Note: every value here is a machine-learned estimate of the named method's result; none was calculated or measured. Some random noise has been added.

Checked the ML-DFT (r2SCAN) dopant segregation energy (positive if the dopant prefers the semiconductor interior to every interface site) for substitutional Sn on the Si site at an interface site in the a-Si0.7Ge0.3O2/Si(001) stack (remark: an idealized interface; a learned potential made the glass) and got -0.3 eV.
For reference, the ML-DFT (r2SCAN) best-site segregation energy (interface minus semiconductor interior) for the PdGa/Si(001) heterointerface hosting an extra C atom between lattice sites (remark: an idealized interface) is -1.79 eV.
The table lists the ML-DFT (r2SCAN) dopant segregation energy for Pd at an interstitial site at the Si(111) face beneath a layer of Nb3In (relaxed from COD 1538629) (remark: an idealized interface) as -2.2 eV.
Our ML-DFT (r2SCAN) estimate of the interface segregation energy (lowest-energy interface site minus semiconductor bulk site) for Lu3Si5 on Ge(001) with one Te atom in place of a host Ge atom at the interface (remark: an idealized interface) is -2.9 eV.
Note that the ML-DFT (r2SCAN) segregation energy (negative when the best interface site is more stable than a site inside the semiconductor) for the Sb (arsenic type)/SiGe(001) heterointerface hosting the Sb_Si substitutional defect (remark: an idealized interface) is -0.8 eV.
According to ML-DFT (r2SCAN), the best-site segregation energy (interface minus semiconductor interior) for a single Bi atom replacing Si at the buried interface of a-HfTiO4-covered Si(001) (remark: an idealized interface; a learned potential made the glass) equals -0.31 eV.
The ML-DFT (r2SCAN) functional places the segregation energy per atom (most stable interface position minus a position inside the semiconductor) for one Cu atom in an interstitial position at the interface between EuSi2 and Si(110) (remark: an idealized interface) at -1.8 eV.
When one Zr atom in an interstitial position at the interface that SiGe(110) forms with VIr3 (remark: an idealized interface) is treated with ML-DFT (r2SCAN), the segregation energy (final minus initial energy as the dopant leaves the semiconductor interior for the best interface site) is -2.0 eV.
